{"formula": "amorphous Si22Ge12As8Te58", "xc": "ML-r2SCAN+rVV10", "remark": "a learned potential made the glass", "ΔE_f [eV per atom]": 0.05}
{"formula": "tetragonal V4CuCo3", "sg": "P4/mmm, tetragonal", "xc": "ML-DFT (r2SCAN)", "estimated energy gap [eV]": 0.00}